Estimates from a network trained on simulations for materials that may not exist

Q: What does ML-DFT-r2SCAN give for glassy SiBZrOx (Si:B:Zr = 45:43:12) (remark: a learned potential made the glass)?
A: The εs is 4.77.

Task: estimate the ML-DFT-r2SCAN result for Sb3As5O12 [Ia-3d].
Answer: electron effective mass m* 2.07 mₑ

Task: estimate the ML-DFT-r2SCAN result for tetragonal Th₃Al₁₂CrGe₉ [I4/mcm].
Answer: shear modulus μ 53 GPa

Task: estimate the ML-r2SCAN+rVV10 with HSE06 band edges result for the Rh(001)/corundum-structured In₂O₃(0001) interface.
Answer: electron injection barrier -0.16 eV

Task: estimate the ML-DFT-PBEsol result for the (100) surface of TbTi3 [Pm-3m].
Answer: work function Φ 3.27 eV

Task: estimate the ML-r2SCAN+rVV10 result for tetragonal Ba₇SrCd₈Cu₁₆ [P4₂/mmc].
Answer: bulk modulus B0 43.5 GPa

Task: estimate the ML-r2SCAN+rVV10 result for a WC-type MoP(0001)/rock-salt HoS(100) stack (remark: this method failed a lab check).
Answer: work of interfacial separation 2.64 J/m^2

Task: estimate the ML-DFT-r2SCAN result for the (111) surface of cubic Cs₂SiF₆ [Fm3̄m].
Answer: surface energy per unit area 0.13 J/m^2

Q: What does ML-DFT-r2SCAN give for a neutral vacant O site in rhombohedral CuSc₃O₆ [R3̄] (O-rich)?
A: The formation enthalpy is 2.22 eV.

Q: What does ML-r2SCAN+rVV10 with HSE06 band edges give for the Pt₃Sn(111)/BaO(110) interface?
A: The electron injection barrier is 1.20 eV.

Task: estimate the ML-DFT-r2SCAN result for melt-quenched amorphous Fe–Nb–Hf (80 at.% Fe, 14 at.% Nb and 6 at.% Hf) (remark: a learned potential made the glass; the modulus is about 15% above a fully relaxed glass's).
Answer: E-modulus 136 GPa

Task: estimate the ML-r2SCAN+rVV10 result for the (100) surface of monoclinic Zn₂Sb₃I [C2/c] (from the bulk band edges).
Answer: valence band maximum below the vacuum level 5.16 eV

Q: What does ML-r2SCAN and r2SCAN+rVV10 give for monoclinic Sr₃SnSeS₃ [Cm]?
A: The static εr is 21.0.

Task: estimate the ML-r2SCAN+rVV10 result for Ca2ZrO4 [Pbca].
Answer: isotopically pure average lattice thermal conductivity at room temperature (r2SCAN, BTE) 5.5 W/(m·K)

Q: What does ML-DFT-r2SCAN give for the (100) surface of orthorhombic NaCo₂H₇ [Cmmm]?
A: The surface energy per unit area is 0.53 J/m^2.

Q: What does ML-DFT-r2SCAN give for monoclinic Zr₄RhPd₃ [Pm]?
A: The ΔHf is -0.73 eV per atom.

Q: What does ML-r2SCAN+rVV10 give for a NaTl-type LiGa(111)/hexagonal Mo₂GaC(0001) stack (remark: this method failed a lab check)?
A: The work of interfacial separation is 2.76 J/m^2.

Task: estimate the ML-DFT-HSE06 result for amorphous Sb15As8Ge10Se67 (remark: a learned potential made the glass).
Answer: estimated electronic band gap ignoring tail states 2.08 eV

Q: What does ML-HSE06 with spin–orbit coupling give for the In₀.₁₈₇₅Al₀.₀₆₂₅Ga₀.₇₅As–ZnSe heterointerface on InP(001) (remark: this method failed a lab check)?
A: The valence-band offset (In₀.₁₈₇₅Al₀.₀₆₂₅Ga₀.₇₅As minus ZnSe) is 0.79 eV.

Task: estimate the ML-r2SCAN with HSE06's shift result for glassy AlHfTiOx (Al:Hf:Ti = 50:45:5) (remark: a learned potential made the glass; this method failed a lab check).
Answer: estimated Eg (Tauc) 4.47 eV

Task: estimate the ML-DFT-r2SCAN result for SrSiP2 [I-42d].
Answer: r2SCAN electronic dielectric constant 8.5

Q: What does ML-r2SCAN+rVV10 give for tetragonal CaLa₂CoSb [P4/mmm]?
A: The ΔHf is -0.58 eV per atom.

Task: estimate the ML-HSE06 on a learned potential's paths result for O migration by the interstitial mechanism in La3LuO6 [R-3] (charge: -2, path: the easiest).
Answer: Em 1.18 eV

Q: What does ML-DFT-r2SCAN give for Ba9TiSn14O40 [I4/mmm]?
A: The mean linear CTE at room temperature is 7.2 ×10⁻⁶ K⁻¹.